MgYCsI₆ (P312) | ML-r²SCAN and r²SCAN+rVV10 | static dielectric constant ε_0: 6.18
Ca₂Y₂Ge₆Pd₈Pt (P-4m2) | ML-r2SCAN meta-GGA | incompressibility: 116 GPa
interface between Zr₂Pd and ZnO(10-10) | ML-r2SCAN meta-GGA | specific interfacial energy: -3.38 J m⁻²
Be₂GeN₂ (P6₃mc) | ML-HSE06 hybrid DFT | estimated band-gap energy: 1.50 eV
Ca₃BaTe₂O₁₀ (P2₁/m) | ML-r2SCAN meta-GGA | high-frequency dielectric constant ε_∞ (r2SCAN): 3.53
MnBeAg₂F₆ (P-1) | ML-r²SCAN+U | hole effective mass: 11.7 mₑ
PbPt₂Ca₂ (C2/c), (010) face | an ML model of the study of adsorption in HSE06 (starting from r²SCAN's structures) | OH adsorption energy (HSE06): -1.37 eV
V₃B₂(100) (P4/mbm) on ZrGe₂(010) (Cmcm) | ML-r²SCAN+rVV10 (remark: this method failed a lab check) | interface separation energy: 4.32 J m⁻²
Nb₂Ba₄O₉ (P-1) | ML-r2SCAN meta-GGA | hole effective mass: 11.4 mₑ
Fe₉Ti₅Ca₂O₂₅ (P4₂mc) | ML-r²SCAN+U | m_e*: 6.5 mₑ
Cr(110)–V-terminated aluminium diboride-type VB₂(0001) interface | ML-r²SCAN+rVV10 (remark: this method failed a lab check) | work of interfacial separation per unit area: 5.04 J m⁻²
melt-quenched amorphous Si₀.₇₉B₀.₂₁O₀.₇₅₈N₀.₇₅₈ | ML-r2SCAN meta-GGA (remark: a learned potential made the glass) | DC dielectric constant: 5.64
Ba4ScGa3O12 (Cm) | ML-r²SCAN+U | shear modulus G: 50 GPa
V2In5FeRh4 (Cmmm) | ML-r2SCAN meta-GGA (remark: without LO-TO splitting) | highest optical phonon frequency at Γ: 264 1/cm
Ti₁₆CuS₃₂ (R3m) | ML-r2SCAN meta-GGA | estimated band-gap energy: 0.00 eV
Ni(001)–Ga₂O₃(100) (β-gallia type) interface | ML-r²SCAN+rVV10 with HSE06 band edges | electron barrier height: 0.48 eV
NiRu₃ (I4/mmm) | ML-r2SCAN meta-GGA | E_form: 0.14 eV atom⁻¹
CrTiSi₄ (P-31m), (10-10) face | ML-r2SCAN meta-GGA | WF: 4.18 eV
melt-quenched amorphous Si₀.₅₈Al₀.₃₈Y₀.₀₄O₁.₆₃₄N₀.₁₀₄ | ML-r2SCAN meta-GGA (remark: a learned potential made the glass) | estimated E_gap (incl. tail states): 4.07 eV
Cd₀.₉₃₇₅Mg₀.₀₆₂₅Se₀.₂₅Te₀.₇₅–Mg₀.₅₆₂₅Zn₀.₄₃₇₅Te heterointerface grown on Zn₀.₁₂₅Cd₀.₈₇₅Te(001) | ML-HSE06 with spin–orbit coupling (remark: this method failed a lab check) | hole barrier from the first layer into the second layer: 0.16 eV
WSe₂(0001) (P6₃/mmc) on CuAlO₂(01-12) (R-3m) | ML-r²SCAN+rVV10 (remark: this method failed a lab check) | interface separation energy: 0.45 J m⁻²
LiMo₂O₉V (P2₁2₁2₁), lithium vacancy (Vac_Li), in the growth environment that most promotes this defect | ML-r²SCAN with HSE06 band edges (remark: further charges may be stable) | energy of defect formation with the Fermi level at the gap centre: 1.48 eV
FeBr3 (P63/m) | ML-r²SCAN+U and HSE06 | static dielectric constant ε_0: 7.4
Ga₀.₁₈₇₅In₀.₈₁₂₅As–In₀.₉₃₇₅Al₀.₀₆₂₅As₀.₆₈₇₅P₀.₃₁₂₅ heterointerface grown on In₀.₇₅Al₀.₂₅As(001) | ML-HSE06 with spin–orbit coupling (remark: this method failed a lab check) | hole barrier from the first layer into the second layer: 0.15 eV
Cd₀.₆₈₇₅Zn₀.₃₁₂₅Se–Ga₀.₁₈₇₅In₀.₈₁₂₅P heterointerface grown on InP(001) | ML-HSE06 with spin–orbit coupling (remark: this method failed a lab check) | hole barrier from the first layer into the second layer: -0.37 eV
Ru₄Co₈Mn₃ (P4₂/nmc), (110) face | ML-r2SCAN meta-GGA | WF: 4.50 eV
film of IrO₂(110) (P4₂/mnm) on HgI₂(001) (P4₂/nmc) | ML-r²SCAN+rVV10 with HSE06 band edges (remark: this method failed a lab check) | electron barrier height: 0.49 eV
La3NbO7 (Cmcm), neutral La vacancy, La-rich | ML-r2SCAN meta-GGA | formation energy E_f: 12.24 eV
PbRbCl₃ (Pnma) | ML-r²SCAN+rVV10 | E_form: -1.79 eV atom⁻¹
melt-quenched amorphous (ZnO)₀.₆₅₉(WO₃)₀.₂₅₉(Ga₂O₃)₀.₀₈₁ | ML-r²SCAN+rVV10 (remark: a learned potential made the glass) | density ρ: 5.87 g/cc
BaSe2 (Pa-3), (210) surface | ML-r2SCAN meta-GGA | VBM depth below vacuum: 4.35 eV
Ti6IrCu (I4/mmm), (001) surface | ML-r2SCAN meta-GGA | WF: 3.84 eV